rutile-type IrO2(110)/monoclinic V2O5(001) by ML-r²SCAN+rVV10 with HSE06 band edges (remark: this method failed a lab check) -> Schottky barrier height for holes 2.4 eV
Mn2AlB2 in I4/mmm by ML-DFT-r2SCAN -> imaginary permittivity ε″ at 633 nm 18
V-terminated 211 MAX-structured V2AlC(0001) covered by Pt(001) by ML-r²SCAN+rVV10 (remark: this method failed a lab check) -> Wad (capped at 2γ_metal) 4.9 J/m2
Hf6WCo5 in Cmmm by ML-DFT-r2SCAN -> cohesion energy calculated with SO coupling 5.9 eV atom⁻¹